Calculated results with some random noise added

wurtzite GaN, Cd on Ga's site next to a vacancy of N; approximate HSE06; binding energy (Fermi level at mid-gap): 1.83 eV
Hf0.5Zr0.5O2 in hafnia's polar orthorhombic form, with Hf and Zr in alternate (001) planes, single Ga atom replacing Hf next to Sc occupying one Hf site; approximate HSE06 (remark: Ga_Hf–Sc_Hf(-4) can rearrange into a lower defect; some electrons of Ga_Hf–Sc_Hf(-4) may be the host's own; the host may rearrange around Ga_Hf–Sc_Hf(-4)); -2/-4 level, VBM-referenced: 5.57 eV
cubic BN, substitutional Mg on the B site with the S_N substitutional defect as its nearest neighbour; approximate HSE06; equilibrium binding energy at the conduction band's bottom: -0.11 eV
rock-salt MgO, Al atom at an interstitial site with charge +3; approximate HSE06; hopping barrier for long-range diffusion (in all three dimensions): 1.02 eV
rutile SnO2, nearest-neighbour configuration of Al on the Sn sublattice and a single Al atom replacing Sn; approximate HSE06; binding energy (positive if they attract) (between neutral defects): 0.3 eV
theta-Al2O3, Al vacancy; approximate HSE06; (-1/-2) level measured from the valence band maximum: 2.4 eV
hexagonal La2O3 (P-3m1), Si on La's site next to a vacancy of O; approximate HSE06; -1/-2 level relative to the VBM: 4.92 eV
anatase TiO2, V_Ti-H_i pair; approximate HSE06 (remark: the host may rearrange around v_Ti–H_i(+1)); +1/-3 thermodynamic level (from VBM): 2 eV
c-Si, Cu_i interstitial; approximate HSE06; +1/0 level, VBM-referenced: 0.82 eV
fcc Ir, N interstitial; approximate r2SCAN; migration barrier (in all three dimensions): 2.34 eV
wurtzite ZnO, complex of the Al_Zn substitutional defect and substitutional Si on the Zn site at nearest-neighbour separation; approximate HSE06; neutral binding energy: -0.65 eV
HfO2 (Pca21), nearest-neighbour pair of the Ta_Hf substitutional defect and one N atom in place of a host O atom; approximate HSE06 (remark: the host may rearrange around N_O–Ta_Hf(+6); N_O–Ta_Hf(+6) may not be converged; the host may rearrange around N_O(+5); N_O(+5) may not be converged); pair binding energy (N_O(+5) + Ta_Hf(+1) → N_O–Ta_Hf(+6)): -0.45 eV
Sc2O3, Mg interstitial [+2], bixbyite; approximate r2SCAN (remark: 1 of the search's elastic bands or relaxations gave no result, which could hide a lower path); energy barrier for diffusion (excluding formation) (in all three dimensions): 1.4 eV
bixbyite In2O3 (Ia-3), Al on In's site next to N on O's site; approximate HSE06; neutral binding energy: 0.15 eV
zinc-blende CdTe, complex of a chlorine atom occupying a tellurium site and a V_Te vacancy; approximate HSE06; binding energy with the Fermi level at the valence band's top: -0.18 eV
zircon, ZrSiO4, complex of P at a Si site and a Si vacancy; approximate HSE06 (remark: P_Si–v_Si can rearrange into a lower defect; v_Si can rearrange into a lower defect); association energy for P_Si(+1) + v_Si(-4) → P_Si–v_Si(-3): 0.95 eV
α-quartz SiO2, C on O's site next to Hf on Si's site; approximate HSE06 (remark: C_O–Hf_Si(-2) has rearranged away from the named sites); pair binding energy at total charge -2: 0.84 eV
InGaZnO4 (P2/m), N on O's site, an ordered alloy; approximate HSE06 (remark: N_O(+5) may not be converged; N_O(+4) may not be converged); transition level for +5/+4 relative to the VBM: 0.61 eV
GeO2, Mo in interstitial configuration in the +2 charge state, α-quartz, unpaired electrons: 2; approximate HSE06; migration barrier (along [0 0 1]): 1.45 eV
germanium, P on Ge's site next to Sb on Ge's site; approximate HSE06; binding energy (positive if they attract) (Fermi level at the valence band's top): -0.43 eV
4H-SiC, nearest-neighbor pair of Sc in place of one Si atom and a Mg_Si substitution; approximate HSE06; energy gain upon Mg_Si(-1) + Sc_Si(-1) → Mg_Si–Sc_Si(-2): 0.23 eV
m-ZrO2, O vacancy beside substitutional N on the O sublattice; approximate HSE06 (remark: the host may rearrange around N_O–v_O(+7); N_O–v_O(+7) may not be converged); binding energy (attraction positive) for N_O(+5) + v_O(+2) → N_O–v_O(+7): -0.74 eV
Cu2O (Pn-3m), substitutional Cl on the O sublattice next to a N atom occupying an O site; approximate HSE06 (remark: Cl_O–N_O can rearrange into a lower defect); transition level for +1/0 relative to the VBM: -0.55 eV
molybdenite (MoS2) (P63/mmc), one F atom in place of a host S atom with the P-on-S substitution as its nearest neighbour; approximate HSE06 (remark: F_S–P_S(-2) has its parts in two layers; at or just beyond a band edge in HSE06); (-1/-2) level measured from the valence band maximum: 2.03 eV
β-Ga2O3, Ca on Ga's site next to Li on Ga's site; approximate HSE06 (remark: the host may rearrange around Ca_Ga–Li_Ga(+1)); binding energy at E_F = the host's own trapped hole's level: 1.36 eV
C, interstitial Ni atoms in the 0 charge state, diamond-cubic; approximate r2SCAN; migration barrier (in all three dimensions): 0.64 eV
bixbyite Y2O3, complex of a H_i interstitial and an extra, interstitial O atom; approximate HSE06; energy gain upon H_i(+1) + O_i(0) → H_i–O_i(+1): 0.05 eV
wurtzite AlN, S on N's site next to a vacancy of Al; approximate HSE06 (remark: S_N–v_Al can rearrange into a lower defect); position of the +1/0 level above the VBM: 1.33 eV
hafnon (HfSiO4), Al_Si-Ti_Hf pair; approximate HSE06; energy of the -2/-3 transition above the valence band top: 7.12 eV
β-Si3N4 (P63/m), complex of C in place of one Si atom and Mg substituting for Si; approximate HSE06; -1/-2 level, VBM-referenced: 2.04 eV
zinc-blende InP, Se_P-H_i pair; approximate HSE06; binding energy (Fermi level at the valence band's top): -0.24 eV
cubic GaP, V_P defect next to a vacancy left by a missing Ga atom; approximate HSE06; ε(+1/0) − E_V: 0.43 eV